Properties predicted by machine learning (not simulated directly).

Task: estimate the ML-r2SCAN result for ZrNiZn4 (Cmcm).
Answer: plasma frequency 3.98 eV

Q: What does an ML model of the study of adsorption in HSE06+D4 (starting from r2SCAN+rVV10's structures) give for the (130) face of orthorhombic Ca$_3$Ge$_2$S$_7$ (#63)?
A: The adsorption energy of CO by HSE06+D4 is -0.52 eV.

Q: What does ML-r2SCAN give for the (110) face of orthorhombic YZrCuSi$_4$ (#63)?
A: The work function is 4.22 eV.

Q: What does ML-HSE06 give for Sc7Ti5B4Se14S10 (R-3m)?
A: The estimated band gap is 0.38 eV.

Task: estimate the ML-r2SCAN result for BaCu2Al5 (Immm).
Answer: resistivity at 300 K 12.5 μΩ cm

Q: What does ML-r2SCAN+rVV10 give for cubic CaCr$_2$Te$_4$ (#227)?
A: The bulk modulus is 51.4 GPa.

Task: estimate the ML-r2SCAN+rVV10 with HSE06 band edges result for the ML GeS/MoSi$_2$ (110) interface (remark: this method failed a lab check).
Answer: electron barrier 0.89 eV

Q: What does ML-PBEsol + SOC give for tetragonal Sc$_5$Ag$_4$Al (#123)?
A: The resistivity at 300 K is 31.5 μΩ cm.

Task: estimate the ML-r2SCAN+rVV10 result for tetragonal MgBaZn$_2$Se$_4$ (#121).
Answer: mean lattice thermal conductivity with one isotope of each element at 300 K by the Boltzmann equation in r2SCAN 2.15 W/(m K)

Q: What does ML-r2SCAN give for NiGaAl (F-43m)?
A: The shear modulus is 48.4 GPa.

Q: What does ML-r2SCAN give for the (211) surface of Mo3Nb (Fm-3m)?
A: The work function is 3.94 eV.

Q: What does ML-r2SCAN+rVV10 give for trigonal Si$_3$N$_4$ (10$\bar{1}$0)/orthorhombic V$_2$MoO$_8$ (010) (remark: this method failed a lab check)?
A: The work of separation is 2.36 J/m².

Q: What does ML-HSE06 give for Sm at the Cd position in tetragonal ordered Cd$_{0.5}$Zn$_{0.5}$GeP$_2$ (#82) (remark: further charges may be stable; 4f levels left out)?
A: The transition level above valence band (+1/0) is 1.68 eV.

Q: What does ML-r2SCAN give for crystalline AlN on amorphous HfO2 (remark: a learned potential made the glass)?
A: The unrelaxed work of separation is 2.93 J/m².

Task: estimate the ML-r2SCAN+rVV10 result for monoclinic Ba$_3$O$_2$S (#15).
Answer: hole mass 1.62 m_e

Task: estimate the ML-r2SCAN and r2SCAN+rVV10 result for HgCd2Se2S (Cmc21).
Answer: static dielectric constant 12.6

Q: What does ML-r2SCAN+rVV10 give for the ML BiOBr/Au (110) interface?
A: The unrelaxed work of separation is 0.45 J/m².

Task: estimate the ML-r2SCAN result for trigonal Eu$_3$Pd$_2$HfO$_9$ (#164).
Answer: plasma frequency 0.97 eV

Task: estimate the ML-r2SCAN with HSE06 band edges result for I at the O position in triclinic Ca$_4$P$_6$O$_{19}$ (#2) (remark: further charges may be stable).
Answer: transition level above valence band (+1/0) 4.12 eV

Q: What does ML-r2SCAN give for K2MoO3(AsO3) (P21/c)?
A: The estimated band gap is 1.72 eV.

Q: What does ML-HSE06 + SOC give for Al0.6875Ga0.3125N/In0.1875Ga0.8125N on AlN(0001) (remark: this method failed a lab check)?
A: The hole barrier from the first layer into the second is -0.92 eV.

Q: What does ML-r2SCAN+rVV10 give for the (01-12) surface of CdHfF6 (R-3)?
A: The ionization potential is 9.99 eV.

Q: What does ML-r2SCAN+rVV10 give for the (011) face of triclinic Tl$_2$SnO$_2$ (#2)?
A: The ionization potential is 4.36 eV.

Q: What does ML-r2SCAN give for O-terminated diamond (001) with a ZrRu overlayer?
A: The interface energy is -5.15 J/m².